formula; functional; remark; electron barrier [eV]
Bi(0001) contact to PdS2 monolayer; ML-r2SCAN+rVV10 with HSE06 band edges; this method failed a lab check; 0.43
Ti2CCl2 contact to ZrSe3 monolayer; ML-r2SCAN+rVV10 with HSE06 band edges; this method failed a lab check; 0.41
monolayer Bi2Te3 on HfN(100); ML-r2SCAN+rVV10 with HSE06 band edges; this method failed a lab check; -0.89
monolayer InSe on Os(0001); ML-r2SCAN+rVV10 with HSE06 band edges; this method failed a lab check; 0.74
Td-MoTe2 contact to PtTe2 monolayer; ML-r2SCAN+rVV10 with HSE06 band edges; this method failed a lab check; 0.85
Cu(110) contact to PdS2 monolayer; ML-r2SCAN+rVV10 with HSE06 band edges; this method failed a lab check; 0.57
Ir(110) contact to α-In2Se3 monolayer (tetrahedral In down); ML-r2SCAN+rVV10 with HSE06 band edges; this method failed a lab check; 0.11
Hf(0001) contact to MoSSe monolayer (Se side down); ML-r2SCAN+rVV10 with HSE06 band edges; this method failed a lab check; 0.79
monolayer MoSi2N4 on Pb(110); ML-r2SCAN+rVV10 with HSE06 band edges; this method failed a lab check; 0.12
monolayer Bi2Te3 on Bi(01-12); ML-r2SCAN+rVV10 with HSE06 band edges; this method failed a lab check; -0.65
monolayer HfS2 on Au(111); ML-r2SCAN+rVV10 with HSE06 band edges; this method failed a lab check; 0.31
Ir(100) contact to ZrSe2 monolayer; ML-r2SCAN+rVV10 with HSE06 band edges; this method failed a lab check; 0.50
Ti3C2Cl2 contact to WSe2 monolayer; ML-r2SCAN+rVV10 with HSE06 band edges; this method failed a lab check; 1.14
Ir(110) contact to MoSe2 monolayer; ML-r2SCAN+rVV10 with HSE06 band edges; this method failed a lab check; 0.89
PdBi2 contact to α-In2Se3 monolayer (octahedral In down); ML-r2SCAN+rVV10 with HSE06 band edges; this method failed a lab check; -0.50
Bi(01-12) contact to GeS monolayer; ML-r2SCAN+rVV10 with HSE06 band edges; this method failed a lab check; 1.10
NiSi2(110) contact to PdSe2 monolayer; ML-r2SCAN+rVV10 with HSE06 band edges; this method failed a lab check; 0.96
Ru(10-10) contact to GeSe monolayer; ML-r2SCAN+rVV10 with HSE06 band edges; this method failed a lab check; 0.67
Cu(100) contact to Bi2Se3 monolayer; ML-r2SCAN+rVV10 with HSE06 band edges; this method failed a lab check; -0.80
NbS2 contact to GaSe monolayer; ML-r2SCAN+rVV10 with HSE06 band edges; this method failed a lab check; 2.46
PdTe2 contact to GaTe monolayer; ML-r2SCAN+rVV10 with HSE06 band edges; this method failed a lab check; 1.03
AuAl2(111) contact to ZrS2 monolayer; ML-r2SCAN+rVV10 with HSE06 band edges; this method failed a lab check; 0.36
Nb2CS2 contact to PdSe2 monolayer; ML-r2SCAN+rVV10 with HSE06 band edges; this method failed a lab check; 1.73
Ta(111) contact to ZrS2 monolayer; ML-r2SCAN+rVV10 with HSE06 band edges; this method failed a lab check; 0.61
RhTe2 contact to PdS2 monolayer; ML-r2SCAN+rVV10 with HSE06 band edges; this method failed a lab check; 0.96
AuAl2(111) contact to ZrS3 monolayer; ML-r2SCAN+rVV10 with HSE06 band edges; this method failed a lab check; 0.18
monolayer phosphorene on TaSe2; ML-r2SCAN+rVV10 with HSE06 band edges; this method failed a lab check; 1.33
monolayer MoS2 on Bi(0001); ML-r2SCAN+rVV10 with HSE06 band edges; this method failed a lab check; 0.18
Al(110) contact to MoTe2 monolayer; ML-r2SCAN+rVV10 with HSE06 band edges; this method failed a lab check; 0.45
Ru(0001) contact to h-BN monolayer; ML-r2SCAN+rVV10 with HSE06 band edges; this method failed a lab check; 2.88
Cu3Au(111) contact to MoS2 monolayer; ML-r2SCAN+rVV10 with HSE06 band edges; this method failed a lab check; 0.50
IrO2(110) contact to PtS2 monolayer; ML-r2SCAN+rVV10 with HSE06 band edges; this method failed a lab check; 1.45